CsAg2IrCl6 (space group R-3); ML-r2SCAN+rVV10; estimated band gap: 2.35 eV
ZrCr2 on AlAs(001); ML-r2SCAN with HSE06 band edges (remark: this method failed a lab check); electron barrier: 0.73 eV
Rb2ZrO3 (space group Cmcm); an ML model of an optimally tuned hybrid with spin-orbit coupling; estimated band gap: 6.57 eV
Mg2V4CrP3O14 (space group R-3); ML-r2SCAN+U; shear modulus: 75 GPa
RhTe2 contact to ZnO (0001); ML-DFT (r2SCAN); interface energy: 1.12 J/m²
Sr5Cu2O8 (space group I4/mmm); ML-DFT (r2SCAN); static dielectric constant: 13.4
RuAl(110) on ZrSiO4(101) (zircon structure); ML-r2SCAN+rVV10 with HSE06 band edges; electron barrier: 2.77 eV
Ni2GeRe2TeO14 (space group P-31c); ML-r2SCAN+U; electron effective mass: 5.3 m_e
bilayer SrMgP2Se6; ML-r2SCAN+rVV10 (remark: this method failed a lab check); work of separation: 0.235 J/m²
Tl5ScS4(131) (space group C2/m); ML-r2SCAN+rVV10; ionization potential: 4.40 eV
Cr16BiB7O8 (space group R-3m); ML-DFT (r2SCAN); bulk modulus: 141 GPa
Tl2Sn2Sr3Cu4O12 (space group I4/mmm); ML-DFT (r2SCAN); bulk modulus: 106 GPa
Ir(111) on V-ended VB2(0001) (aluminium diboride structure); ML-r2SCAN+rVV10 (remark: this method failed a lab check); work of separation: 6.33 J/m²
Lu3Al5O12 (space group Ia-3d), Lu_{Al}, in the growth that favours it most; ML-r2SCAN with HSE06 band edges (remark: further charges may be stable); formation energy with Fermi level in mid gap: 1.20 eV
amorphous titanium aluminum oxide (Ti0.66Al0.34O1.83); ML-DFT (r2SCAN) (remark: a learned potential made the glass); static dielectric constant: 21.4
Mg4Pt3Sn8 (space group P-4m2); ML-DFT (r2SCAN); plasma frequency: 4.59 eV